Estimated by a model fitted to DFT

wurtzite aluminum nitride [P6_3mc], lithium–vacancy complex (Li_Al–V_Al)
functional: ML-predicted HSE06 hybrid DFT
binding energy Eb (positive = bound) for neutral pair from neutral constituents: 1.26 eV

wurtzite GaN [P63mc], vacancy of N next to interstitial O
functional: ML-HSE06 hybrid DFT
binding energy Eb (positive = bound) for (V_N–O_i)²⁺ formed from V_N²⁺ + O_i⁰: 1.69 eV